Estimates, from a fitted model

For each compound: ML-estimated bulk modulus [GPa]; ML-estimated atomic volume [Å³ per atom]; ML-estimated Young's modulus [gigapascals]; ML-estimated melting point [K]; ML-estimated highest zone-centre phonon frequency [cm⁻¹]
CuSnS2, 52 20.7 62 920 338
HoFePS5, 48.2 20.9 63 1311 552